ML estimates (not first-principles results):

Al₀.₄₇Si₀.₃₂B₀.₁₆P₀.₀₅Ox glass
functional: ML-r2SCAN+rVV10
remark: a learned potential made the glass
formation energy E_f: -2.95 eV atom⁻¹

amorphous Si57Ta24Fe19 oxide
functional: ML-r2SCAN+rVV10
remark: a learned potential made the glass
formation energy E_f: -2.86 eV atom⁻¹

Si₀.₇₃Y₀.₂Al₀.₀₇Ox glass
functional: ML-r2SCAN+rVV10
remark: a learned potential made the glass
formation energy E_f: -3.15 eV atom⁻¹

amorphous W53Sb26Al21 oxide
functional: ML-r2SCAN+rVV10
remark: a learned potential made the glass
formation energy E_f: -2.22 eV atom⁻¹